Learned estimates of DFT results for known or invented materials:

Q: What does ML-r²SCAN with HSE06's shift give for a-SiLaMgOx (Si:La:Mg = 43:41:16) (remark: a learned potential made the glass; this method failed a lab check)?
A: The predicted Tauc optical gap is 6.23 eV.

Task: estimate the ML-r²SCAN with HSE06's shift result for a-AlTiOx (Al:Ti = 82:18) (remark: a learned potential made the glass; this method failed a lab check).
Answer: predicted Tauc optical gap 4.35 eV

Task: estimate the ML-r²SCAN with HSE06's shift result for a-HfScLaOx (Hf:Sc:La = 70:19:11) (remark: a learned potential made the glass; this method failed a lab check).
Answer: predicted Tauc optical gap 5.49 eV

Q: What does ML-r²SCAN with HSE06's shift give for amorphous Fe89Y11 oxide (remark: a learned potential made the glass; this method failed a lab check)?
A: The predicted Tauc optical gap is 3.86 eV.

Task: estimate the ML-r²SCAN with HSE06's shift result for Hf–Sb metallic glass (79 at.% Hf and 21 at.% Sb) (remark: a learned potential made the glass; this method failed a lab check).
Answer: predicted Tauc optical gap 2.59 eV

Q: What does ML-r²SCAN with HSE06's shift give for amorphous Ge34Sb28As13Se25 (remark: a learned potential made the glass; this method failed a lab check)?
A: The predicted Tauc optical gap is 0.39 eV.

Task: estimate the ML-r²SCAN with HSE06's shift result for a-Sb–Te–Se (17 at.% Sb, 42 at.% Te and 41 at.% Se) (remark: a learned potential made the glass; this method failed a lab check).
Answer: predicted Tauc optical gap 0.73 eV

Task: estimate the ML-r²SCAN with HSE06's shift result for a-Sn–Ge–As–Se (11 at.% Sn, 9 at.% Ge, 11 at.% As and 69 at.% Se) (remark: a learned potential made the glass; this method failed a lab check).
Answer: predicted Tauc optical gap 1.41 eV

Task: estimate the ML-r²SCAN with HSE06's shift result for amorphous hafnium zirconium tellurium oxide (Zr/(Hf+Zr+Te) = 0.4, Te/(Hf+Zr+Te) = 0.12) (remark: a learned potential made the glass; this method failed a lab check).
Answer: predicted Tauc optical gap 4.50 eV

Q: What does ML-r²SCAN with HSE06's shift give for a-YSrOx (Y:Sr = 69:31) (remark: a learned potential made the glass; this method failed a lab check)?
A: The predicted Tauc optical gap is 4.76 eV.

Q: What does ML-r²SCAN with HSE06's shift give for amorphous As52Se24Sc18S6 (remark: a learned potential made the glass; this method failed a lab check)?
A: The predicted Tauc optical gap is 1.45 eV.

Task: estimate the ML-r²SCAN with HSE06's shift result for a-Ge–As–P–Se (7 at.% Ge, 18 at.% As, 6 at.% P and 69 at.% Se) (remark: a learned potential made the glass; this method failed a lab check).
Answer: predicted Tauc optical gap 1.60 eV